## BeSnAsP (space group Cc), evaluated at temperature T = 300 K
ML-r2SCAN results
median group velocity of heat-carrying phonons: 2.7 km/s